These calculated values have been blurred a little, so none is exact

According to approximate HSE06, Be at a site normally held by Ga with the Si-on-In substitution as its nearest neighbour in CuAu-type InGaAs2 (an ordered alloy) has a complex binding energy, Be_Ga(-1) + Si_In(+1) → Be_Ga–Si_In(0) of 0.5 eV.